PtBi/Ga₂AsP (001) Schottky junction / ML-r2SCAN / interface energy 0.64 J/m²